Estimates for ideal, clean interfaces

Q: What does ML-predicted r2SCAN+rVV10 give for LiTl(111) (Pm-3m) with an InTe(100) (Fm-3m) overlayer?
A: The work of separation is 0.9 J/m2.